Sr₂Co₂O₅ (strontium cobalt oxide) (Pm), V_O× center, O-rich / ML-r2SCAN / energy of formation: 1.7 eV